Compound, Method, Work per unit area to rigidly separate the interface [J/m²]
monolayer ZrSe2 on Rh(100), ML-r²SCAN+rVV10, 1.70
1L HfS2 contacted by Zn (0001), ML-r²SCAN+rVV10, 0.47
1L ZrS3 contacted by AuIn2 (111), ML-r²SCAN+rVV10, 0.45
monolayer MoS2 on TaC(100), ML-r²SCAN+rVV10, 0.79
monolayer SnS2 on Re(10-10), ML-r²SCAN+rVV10, 7.59
1L WSe2 contacted by RhTe2, ML-r²SCAN+rVV10, 0.32
1L SnSe2 contacted by Rh (110), ML-r²SCAN+rVV10, 4.80
1L α-In2Se3 (tetrahedral In down) contacted by VS2, ML-r²SCAN+rVV10, 0.25
1L MoS2 contacted by Ni (111), ML-r²SCAN+rVV10, 1.46
1L HfS2 contacted by Mg (10-10), ML-r²SCAN+rVV10, 0.83
1L WSSe (Se side down) contacted by Co (10-10), ML-r²SCAN+rVV10, 0.93